Output of a DFT surrogate for possibly hypothetical materials (not calculations)

According to ML-DFT (r2SCAN), Ba1 Hg2 Te18 Zn3 [C2/m, monoclinic] has an average speed of sound of 1.6 km/s. According to ML-DFT (r2SCAN), NbMgZnAl [Pmmm] has a width of the photon-energy range with hyperbolic dispersion of 0.00 eV.